{"compound": "orthorhombic Lu5 S4 Sb1", "space_group": "Immm", "method": "ML-HSE", "estimated bandgap energy [eV]": 0.00}
{"compound": "Mg3CrN4", "space_group": "Pmn21", "method": "ML-HSE", "estimated bandgap energy [eV]": 3.00}
{"compound": "orthorhombic Bi35 In31 O13 Zr1", "space_group": "Fdd2", "method": "ML-HSE", "estimated bandgap energy [eV]": 0.00}
{"compound": "MgHgSi2P4", "space_group": "I-4", "method": "ML-HSE", "estimated bandgap energy [eV]": 2.15}
{"compound": "tetragonal Be1 Cu2 Se4 Sn1", "space_group": "I4̄", "method": "ML-DD-RSH-CAM with spin-orbit coupling", "estimated bandgap energy [eV]": 1.42}
{"compound": "monoclinic F9 Ga3 O9 Sn2 Ti3", "space_group": "Cc", "method": "ML-G0W0 with spin-orbit coupling", "estimated bandgap energy [eV]": 4.34}
{"compound": "orthorhombic As4 B1 H12 Li1", "space_group": "Pca2₁", "method": "ML-HSE", "estimated bandgap energy [eV]": 4.96}
{"compound": "La3MoO7", "space_group": "P212121", "method": "ML-HSE", "estimated bandgap energy [eV]": 1.83}
{"compound": "tetragonal Ni1 Sb1 V1", "space_group": "P4/nmm", "method": "ML-HSE", "estimated bandgap energy [eV]": 0.00}
{"compound": "monoclinic Ag2 Bi2 O6 Pd1", "space_group": "C2/m", "method": "ML-DD-r²SCANH with spin-orbit coupling", "estimated bandgap energy [eV]": 1.57}
{"compound": "orthorhombic S5 Y2 Zr1", "space_group": "Pnma", "method": "ML-HSE", "estimated bandgap energy [eV]": 2.02}
{"compound": "monoclinic Ce1 Dy7 O48 Os8 Sr16", "space_group": "P2₁", "method": "ML-HSE", "remark": "4f levels left out", "estimated bandgap energy [eV]": 1.90}
{"compound": "orthorhombic calcium niobium oxynitride", "space_group": "Pmc2₁", "method": "ML-GW (G0W0@r²SCAN)", "estimated bandgap energy [eV]": 3.00}
{"compound": "BaMg5Sb8C4O28", "space_group": "Pmn21", "method": "ML-DD-r²SCANH with spin-orbit coupling", "estimated bandgap energy [eV]": 4.98}
{"compound": "triclinic C₆H₆N₄O₈", "space_group": "P1̄", "method": "ML-HSE", "estimated bandgap energy [eV]": 4.15}
{"compound": "Be(ONa)2", "space_group": "P212121", "method": "ML-HSE06+D3", "estimated bandgap energy [eV]": 4.81}
{"compound": "LiSr2InBr6", "space_group": "R3", "method": "ML-HSE", "estimated bandgap energy [eV]": 4.22}
{"compound": "AgPuSnTe4", "space_group": "Imma", "method": "ML-HSE", "estimated bandgap energy [eV]": 0.00}
{"compound": "orthorhombic Hf1 N3 Nb1", "space_group": "Pnma", "method": "ML-HSE", "estimated bandgap energy [eV]": 0.38}
{"compound": "CdGe7Te4Se4", "space_group": "R-3m", "method": "ML-HSE", "estimated bandgap energy [eV]": 0.52}
{"compound": "monoclinic Am5 C1 K2 La1 O11", "space_group": "Cm", "method": "ML-HSE", "estimated bandgap energy [eV]": 1.61}
{"compound": "triclinic Rh1 Te6 V2", "space_group": "P1̄", "method": "ML-HSE", "estimated bandgap energy [eV]": 0.00}
{"compound": "orthorhombic As1 In1 Si1", "space_group": "Imm2", "method": "ML-G0W0 with spin-orbit coupling", "estimated bandgap energy [eV]": 1.12}
{"compound": "MgTi(PO4)2", "space_group": "P-3m1", "method": "ML-HSE", "estimated bandgap energy [eV]": 3.64}